rhombohedral Na2NbSbO6 (space group R3); ML-r2SCAN; high-frequency dielectric constant ε_∞ (r2SCAN) 3.69
trigonal SrCa2Te3 (space group P-3m1); ML-HSE06; electronic contribution to the dielectric constant 5.63
monoclinic strontium metaniobate (space group P2_1/c); ML-r2SCAN; high-frequency dielectric constant ε_∞ (r2SCAN) 4.74
Sc4TeS5 (space group C2/m); ML-r2SCAN; electronic contribution to the dielectric constant 8.2